Machine-learning estimates, not calculations

compound & symmetry & system & theory & result \\
\hline
BN & F$\bar{4}$3m, No. 216 & B-site Zr next to N-site Si & surrogate HSE & E$_b$ ($\mathrm{Si_{N}}^{-}$ + $\mathrm{Zr_{B}}^{-}$ → ($\mathrm{Si_{N}}$–$\mathrm{Zr_{B}}$)$^{2-}$, positive if bound) 0.34 eV \\
anatase TiO2 & I41/amd & Lu on Ti's site next to interstitial H & ML-estimated HSE & E$_b$ (neutral pair from neutral constituents, positive if bound) 2.79 eV \\
zinc-blende SiC & - & Si monovacancy next to C-site Cl & surrogate HSE & E$_b$ ($\mathrm{Cl_{C}}^{2+}$ + $\mathrm{V_{Si}}^{-}$ → ($\mathrm{Cl_{C}}$–$\mathrm{V_{Si}}$)$^{+}$, positive if bound) 4.91 eV \\
diamond-cubic Ge & Fd-3m & B on Ge's site next to interstitial Ge & surrogate HSE & E$_b$ ($\mathrm{B_{Ge}}^{-}$ + $\mathrm{Ge_{i}}^{2+}$ → ($\mathrm{B_{Ge}}$–$\mathrm{Ge_{i}}$)$^{+}$, positive if bound) 1 eV \\
α-quartz GeO$_2$ & - & native O interstitial next to O-site S & estimated HSE & E$_b$ ($\mathrm{S_{O}}^{+}$ + $\mathrm{O_{i}}^{+}$ → ($\mathrm{S_{O}}$–$\mathrm{O_{i}}$)$^{2+}$, positive if bound) 2.73 eV \\
diamond cubic Si & Fd$\bar{3}$m, No. 227 & Cl interstitial defect next to a substitutional Ba atom & surrogate HSE & E$_b$ (neutral pair from neutral constituents, positive if bound) 1.57 eV \\
ceria (CeO$_2$) & - & O-site Te next to Ce-site Ag & estimated HSE & E$_b$ ($\mathrm{Ag_{Ce}}^{3-}$ + $\mathrm{Te_{O}}^{0}$ → ($\mathrm{Ag_{Ce}}$–$\mathrm{Te_{O}}$)$^{3-}$, positive if bound) 1.48 eV \\
molybdenite (MoS$_2$) & P6$_3$/mmc, No. 194 & Mo-site Nb next to Mo-site Hf & ML-predicted HSE & E$_b$ ($\mathrm{Hf_{Mo}}^{0}$ + $\mathrm{Nb_{Mo}}^{-}$ → ($\mathrm{Hf_{Mo}}$–$\mathrm{Nb_{Mo}}$)$^{-}$, positive if bound) -0.04 eV \\